# Learned estimates of DFT results for possibly hypothetical materials

According to ML-r2SCAN, Hf$_{20.8}$Al$_{8.2}$B$_{6.8}$O$_{64.2}$ glass (remark: a learned potential made the glass) has a static dielectric constant of 13.9. According to ML-r2SCAN, Ti$_{17.5}$Hf$_{13.2}$Ta$_{2.3}$O$_{67.1}$ glass (remark: a learned potential made the glass) has a static dielectric constant of 24.0. At the ML-r2SCAN+rVV10 level, a film of MgWO$_{4}$(010) [P2/c] on Si(100) [Fd-3m] (remark: this method failed a lab check) shows a work of separation of 0.82 J/m². At the ML-r2SCAN with hybrid band edges level, a-MgCaO$_{2}$ deposited on GaN (remark: a learned potential made the glass; this method failed a lab check) shows an electron barrier of 1.03 eV. According to ML-r2SCAN, PuScIn$_{4}$CoRu (Pnma) has a shear modulus of 44.5 GPa. At the ML-r2SCAN level, Bi$_{23.2}$Ta$_{12}$O$_{64.8}$ glass (remark: a learned potential made the glass) shows a static dielectric constant of 27.1. According to ML-r2SCAN with HSE06 band edges, a F substitutional on O in CaHfO$_{3}$ (Pm-3m) (in the growth environment that most promotes this defect) (remark: further charges may be stable) has a formation energy with Fermi level in mid gap of -1.26 eV. At the ML-HSE06 level, ZnPbO$_{3}$ (0001) (R-3) (from the bulk band edges) shows an ionization potential of 7.88 eV.